These calculated values have been blurred a little, so none is exact

Formula & Space group & Case & Method & Remark & Result \\
\hline
α-quartz SiO$_{2}$ & - & C substituting for Si neighboring C substituting for Si & approximate HSE06 & the host may rearrange around C_Si–C_Si(-1) & binding energy (positive if they attract) (C_Si(0) + C_Si(0) + e⁻ → C_Si–C_Si(-1)) 1.06 eV \\
β-SiC & - & missing C atom neighboring a missing Si atom & approximate HSE06 & v_Si can rearrange into a lower defect & binding energy (positive if they attract) (v_C(0) + v_Si(-1) → v_C–v_Si(-1)) 3.46 eV \\
alpha-GaN & - & Al substituting for Ga neighboring Mg substituting for Ga & approximate HSE06 & - & binding energy (positive if they attract) (Al_Ga(0) + Mg_Ga(0) → Al_Ga–Mg_Ga(0)) 0.52 eV \\
bixbyite In$_{2}$O$_{3}$ & Ia$\bar{3}$ & C substituting for O neighboring Ge substituting for In & approximate HSE06 & the host may rearrange around C_O–Ge_In(+5); C_O–Ge_In(+5) may not be converged; C_O(+6) may not be converged & binding energy (positive if they attract) (Fermi level at mid-gap) 0.2 eV \\
zincite (ZnO) & - & S substituting for O neighboring S substituting for O & approximate HSE06 & the host may rearrange around S_O(+2) & binding energy (positive if they attract) (Fermi level at the valence band's top) 0.94 eV \\
rhombohedral LaAlO$_{3}$ & - & Hf substituting for Al neighboring N substituting for O & approximate HSE06 & - & binding energy (positive if they attract) (Hf_Al(+1) + N_O(+1) → Hf_Al–N_O(+2)) -0.39 eV \\
polar orthorhombic HfO$_{2}$ & Pca2$_{1}$ & Ti substituting for Hf neighboring an O interstitial & approximate HSE06 & the host may rearrange around O_i(+2) & binding energy (positive if they attract) (Ti_Hf(0) + O_i(+2) → Ti_Hf–O_i(+2)) 0.58 eV \\
diamond cubic Si & Fd$\bar{3}$m & substitutional Al neighboring substitutional Se & approximate HSE06 & - & binding energy (positive if they attract) (Fermi level at the valence band's top) 1.27 eV \\
zinc-blende SiGe & F-43m & As on Si's site next to a vacancy of Si, an ordered alloy & approximate HSE06 & As_Si–v_Si(-2) can rearrange into a lower defect & binding energy (positive if they attract) (As_Si(+1) + v_Si(-3) → As_Si–v_Si(-2)) 1.19 eV \\
CuAu-I ordered In$_{0.5}$Ga$_{0.5}$As & P$\bar{4}$m2 & Be substituting for Ga neighboring Sn substituting for In, ordered alloy & approximate HSE06 & Be_Ga–Sn_In(0) can rearrange into a lower defect & binding energy (positive if they attract) (between neutral defects) 1.03 eV \\
ordered Hf$_{0.5}$Zr$_{0.5}$O$_{2}$ & Pc & W substituting for Hf neighboring an O interstitial, ordered alloy & approximate HSE06 & - & binding energy (positive if they attract) (W_Hf(+2) + O_i(0) → W_Hf–O_i(+2)) 0.13 eV \\
zircon-type HfSiO$_{4}$ & - & P substituting for Si neighboring P substituting for Si & approximate HSE06 & some electrons of P_Si–P_Si(-6) may be the host's own; P_Si–P_Si(-6) may not be converged; the host may rearrange around P_Si–P_Si(-6); some electrons of P_Si(-3) may be the host's own & binding energy (positive if they attract) (P_Si(-3) + P_Si(-3) → P_Si–P_Si(-6)) -1.33 eV \\